Surrogate-model predictions

Gd₂BiO₂(103) covered by cubic La(100) | ML-predicted r2SCAN+rVV10 | W_sep 2.05 J/m^2
CuInO₂(011̄2) covered by Ti₂O(101̄0) | ML-predicted r2SCAN+rVV10 (remark: this method failed a lab check: work of separation) | W_sep 4.15 J/m^2
Li(110) covered by Ca(100) | ML-predicted r2SCAN+rVV10 | W_sep 0.91 J/m^2
Bi(0001) on Ti-ended Ti3SiC2(0001) (312 MAX structure) | ML-predicted r2SCAN+rVV10 (remark: this method has passed no lab check, and failed one on pairs that react) | W_sep 2.23 J/m^2